All results below come from a machine-learned surrogate that estimates what the named method would give; none is a calculation or measurement. Some random noise has been added.

In this work, the complex binding energy for neutral pair from neutral constituents (> 0 is attractive) for a defect pair of a lattice vacancy and a S interstitial in diamond-cubic Ge (Fd-3m, cubic) at the estimated HSE level is 2.30 eV.
[estimated HSE] The interstitial binding energy (relative to the existing neutral cluster and a distant neutral interstitial, positive if bound) for the complex formed when the N_i defect joins a vacancy decorated with two Sn on adjacent substitutional sites in diamond cubic Si is about 3.8 eV.
In estimated r²SCAN, the relaxed film-substrate work of separation associated with the Pd (001)/polar orthorhombic hafnia-type ZrO2 (110) interface with 1.1e15 fluorine atoms per square centimetre (remark: not checked against measurements) is about 1.4 J m-2.
For Pt_La–Nb_La in rhombohedral lanthanum aluminum oxide, we find the estimated HSE E_bind (energy released on pairing) for neutral pair from neutral constituents to be 1.1 eV.
For interstitial chlorine at the interface that Si (110) forms with HfGe2 (C49) (remark: an idealized interface), estimated r²SCAN gives the solute segregation energy (energy with the dopant at its preferred interface site less that with it in the semiconductor) as about -3.2 eV.
The estimated r²SCAN result for the relaxed interfacial work of separation of the Rh (001)-on-ThO2 (111) interface carrying 1.3e15 fluorine atoms per square centimetre (remark: not checked against measurements) is 1.1 J m-2.
For a film of TiN (001) on N-terminated tungsten carbide-type TaN (10-12) with an amount of nitrogen equivalent to 1/2 ML at the interface (remark: not checked against measurements), estimated r²SCAN gives the relaxed interfacial work of separation as about 0.61 J m-2.
The predicted binding energy (neutral pair from neutral constituents, positive if bound) for the bismuth–ruthenium complex (Bi_Ge–Ru_Ge) in zinc-blende Si0.5Ge0.5 (modeled as an ordered alloy), using estimated HSE, is 1.6 eV.
Note on an overlayer of Au (001) on VN (110) with an amount of oxygen equivalent to 2/3 ML at the buried interface (remark: this method has passed no lab check, and failed one on pairs that react): relaxed separation energy per unit area with estimated r2SCAN+rVV10 is about 0.9 J m-2.
With exchange and correlation described by estimated r²SCAN, the interfacial work of separation for an overlayer of Cd (0001) on ReB2 (10-10) with an amount of boron equivalent to 0.85 ML at the buried interface (remark: not checked against measurements) is about 1.2 J m-2.
We consider a substitutional C impurity paired with the Pt interstitial in Si, for which the estimated HSE complex binding energy (neutral defects, positive if bound) is 0.44 eV.
